All results below come from a machine-learned surrogate that estimates what the named method would give; none is a calculation or measurement. Some random noise has been added.

Going by surrogate r2SCAN, the segregation energy (final minus initial energy as the dopant leaves the semiconductor interior for the best interface site) for an interstitial molybdenum atom placed at the Ti3Cu4 (relaxed from COD 1525233)-on-Ge(001) interface (remark: an idealized interface) should be -3.0 eV.
The surrogate HSE06 data give the pair binding energy (isolated defects minus complex) for neutral pair from neutral constituents for the Li_i–F_i pair in anatase TiO2 (I4_1/amd, no. 141) as about 2.5 eV.
Q: What is the surrogate HSE06 pair binding energy for neutral defects (positive means attraction) for the silicon–vacancy complex (Si_Zn–V_Se) in cubic ZnSe? A: about 1.8 eV.
The surrogate r2SCAN functional places the segregation energy (best interface site versus semiconductor bulk, negative values favour pile-up) for an extra boron atom between lattice sites at the Si(110) face beneath a layer of PdSi (MnP type) (remark: an idealized interface) at about -2.8 eV.
Estimated film-substrate work of separation (including relaxation, with the impurity remaining on the surface where it is more stable) for a film of In(101) on Al-terminated Ti2AlN(0001) (211 MAX structure) with 5.8 atoms/nm² of oxygen at the interface (remark: not checked against measurements) (surrogate r2SCAN): 0.4 J m-2.
For reference, the surrogate r2SCAN+rVV10 work of adhesion (energy per area to part the interface into relaxed surfaces, leaving the impurity where the energy is lower) for the Au(111)-on-Co-terminated CoSi(111) (FeSi structure) interface carrying 3.0e14 oxygen atoms per square centimetre (remark: this method has passed no lab check, and failed one on pairs that react) is 1.94 J m-2.
Within surrogate HSE06, the E_b for neutral pair from neutral constituents (positive if bound) for Au on Si's site next to interstitial Co in diamond cubic Si (Fd-3m) comes to 1.75 eV.
We report the surrogate r2SCAN+rVV10 film-substrate work of separation (including relaxation, with the impurity remaining on the surface where it is more stable) for the Ni(001)/MgGa2O4(001) (spinel structure) boundary decorated with nitrogen at a coverage of 1/4 ML (remark: this method failed a lab check: a work of adhesion's change between two substrates) as about 0.8 J m-2.
Density functional theory with surrogate HSE06 puts the binding energy of the complex for neutral pair from neutral constituents (positive if bound) for Pd on Si's site next to interstitial B in diamond cubic Si (Fd-3m) at 3.9 eV.
The surrogate HSE06 functional places the binding energy for neutral pair from neutral constituents (positive = bound) for Te on O's site next to interstitial Fe in hexagonal La2O3 (P-3m1) at 0.5 eV.
For reference, the surrogate HSE06 binding energy Eb for neutral pair from neutral constituents (> 0 is attractive) for a pair made of an interstitial Zr atom and Cd replacing Ge in zinc-blende Si0.5Ge0.5 (chemically ordered alloy) is 2.2 eV.
Entry for the Sn(100)/SnO(001) (litharge structure) stack with 2.3 carbon atoms per square nanometre between the layers (remark: this method failed a lab check: a work of adhesion's change between two substrates): surrogate r2SCAN+rVV10 work of separation = 0.3 J m-2.
If surrogate HSE06 is used for the complex formed when the Cr_i defect joins the dopant-decorated vacancy Se2V in diamond-cubic germanium (Fd3̄m, cubic), the resulting interstitial detachment energy (cost of moving the added interstitial far from the cluster, all species neutral) is 2.3 eV.
When a platinum-for-aluminum substitution neighboring a nitrogen-for-oxygen substitution in corundum (Al2O3) is treated with surrogate HSE06, the pairing energy (neutral pair from neutral constituents, energy cost of separating the pair) is 1.59 eV.
For the Nb(110)/LaScO3(010) (orthorhombic perovskite structure) junction incorporating 1.1e15 zirconium atoms per square centimetre (remark: not checked against measurements), surrogate r2SCAN gives the interfacial work of separation (both surfaces relaxed, impurity retained by the one that binds it more strongly) as 1.94 J m-2.
In this work, the E_bind (> 0 is attractive) for neutral defects for Ca on Ge's site next to interstitial B in zinc-blende SiGe (F-43m, an ordered alloy) at the surrogate HSE06 level is about 3.11 eV.
The relaxed separation work (lower of the values for leaving the impurity on the film or on the substrate) obtained with surrogate r2SCAN for the TiAl(101)-on-ZrO2(210) (polar orthorhombic hafnia structure) interface carrying hydrogen at 0.75 monolayer coverage (remark: not checked against measurements) is 0.7 J m-2.
Turning to Au(001) on RuSi(110) (caesium chloride structure) with 12.5 hydrogen atoms per square nanometre trapped beneath the film (remark: not checked against measurements), the surrogate r2SCAN relaxed work of separation amounts to 0.70 J m-2.
